{"compound": "a-Si₀.₄₂Y₀.₄₁Al₀.₁₇O₁.₄₈₉N₀.₁₄₇", "method": "ML-DFT-r2SCAN", "remark": "a learned potential made the glass", "predicted gap with tail states [eV]": 4.0}
{"compound": "a-Al₀.₄₆Si₀.₄₅Sr₀.₀₉O₁.₃₉₅N₀.₁₉", "method": "ML-DFT-r2SCAN", "remark": "a learned potential made the glass", "predicted gap with tail states [eV]": 3.7}
{"compound": "a-(SiO₂)₀.₇₆₆(Sc₂O₃)₀.₁₄₃(SrO)₀.₀₉₁", "method": "ML-DFT-r2SCAN", "remark": "a learned potential made the glass", "predicted gap with tail states [eV]": 4.4}
{"compound": "a-Sr₀.₅₁Ta₀.₄₉O₀.₉₂₂N₀.₅₄₂", "method": "ML-DFT-r2SCAN", "remark": "a learned potential made the glass", "predicted gap with tail states [eV]": 2.8}
{"compound": "a-Ga₀.₆₉Al₀.₂₂Hf₀.₀₉O₁.₂₄₂N₀.₂₀₂", "method": "ML-DFT-HSE06", "remark": "a learned potential made the glass", "predicted gap with tail states [eV]": 3.8}
{"compound": "a-(Al₂O₃)₀.₄₃(SiO₂)₀.₄₃₈(La₂O₃)₀.₁₃₃", "method": "ML-DFT-r2SCAN", "remark": "a learned potential made the glass", "predicted gap with tail states [eV]": 4.3}
{"compound": "amorphous As39Ta32Y16Ti13 oxide", "method": "ML-DFT-r2SCAN", "remark": "a learned potential made the glass", "predicted gap with tail states [eV]": 3.3}
{"compound": "amorphous As48La39Ti13 oxynitride with 35% N", "method": "ML-DFT-HSE06", "remark": "a learned potential made the glass", "predicted gap with tail states [eV]": 3.4}
{"compound": "a-Si₀.₉₅Ta₀.₀₅O₁.₃₂₆N₀.₄₆₆", "method": "ML-DFT-HSE06", "remark": "a learned potential made the glass", "predicted gap with tail states [eV]": 3.9}
{"compound": "amorphous Ge19Si22S59", "method": "ML-r²SCAN+D3", "remark": "a learned potential made the glass", "predicted gap without tail states [eV]": 2.4}
{"compound": "a-Ga₀.₉₂Ta₀.₀₆Sc₀.₀₂O₁.₀₇₇N₀.₃₂₂", "method": "ML-DFT-HSE06", "remark": "a learned potential made the glass", "predicted gap with tail states [eV]": 3.4}
{"compound": "amorphous As20Si9Ga17Te47Se7", "method": "ML-DFT-HSE06", "remark": "a learned potential made the glass", "predicted gap without tail states [eV]": 1.6}
{"compound": "a-Ge₂₇Si₂₄As₁₃Se₃₆ (at.%)", "method": "ML-DFT-HSE06", "remark": "a learned potential made the glass", "predicted gap without tail states [eV]": 1.8}
{"compound": "a-Ge₇Si₆Se₇₂S₁₅ (at.%)", "method": "ML-r²SCAN+D3", "remark": "a learned potential made the glass", "predicted gap without tail states [eV]": 1.8}
{"compound": "a-(SiO₂)₀.₈₉₅(Ta₂O₅)₀.₁₀₅", "method": "ML-DFT-r2SCAN", "remark": "a learned potential made the glass", "predicted gap with tail states [eV]": 4.4}
{"compound": "amorphous 90.3SiO₂–7.2TiO₂–2.6Sc₂O₃ (mol%)", "method": "ML-DFT-HSE06", "remark": "a learned potential made the glass", "predicted gap with tail states [eV]": 5.3}
{"compound": "a-(SiO₂)₀.₅₂(SrO)₀.₃₂₄(Al₂O₃)₀.₁₅₆", "method": "ML-DFT-HSE06", "remark": "a learned potential made the glass", "predicted gap with tail states [eV]": 5.4}
{"compound": "amorphous La73Y14As13 oxide", "method": "ML-DFT-r2SCAN", "remark": "a learned potential made the glass", "predicted gap with tail states [eV]": 3.7}
{"compound": "amorphous Si74La16Sc10 oxide", "method": "ML-DFT-HSE06", "remark": "a learned potential made the glass", "predicted gap with tail states [eV]": 5.8}
{"compound": "a-Ga₁₄Ge₁₇Sb₁₂Se₅₇ (at.%)", "method": "ML-r²SCAN+D3", "remark": "a learned potential made the glass", "predicted gap without tail states [eV]": 1.7}
{"compound": "amorphous Ti56S32La12 oxynitride with 35% N", "method": "ML-DFT-r2SCAN", "remark": "a learned potential made the glass", "predicted gap with tail states [eV]": 1.9}
{"compound": "a-(GeO₂)₀.₈₅₇(Sc₂O₃)₀.₁₄₃", "method": "ML-DFT-r2SCAN", "remark": "a learned potential made the glass", "predicted gap with tail states [eV]": 3.7}
{"compound": "a-Si₈As₈S₈₄ (at.%)", "method": "ML-r²SCAN+D3", "remark": "a learned potential made the glass", "predicted gap without tail states [eV]": 2.5}
{"compound": "a-(SiO₂)₀.₆₁₃(La₂O₃)₀.₁₁₇(Al₂O₃)₀.₁₁(MgO)₀.₁₆", "method": "ML-DFT-r2SCAN", "remark": "a learned potential made the glass", "predicted gap with tail states [eV]": 4.4}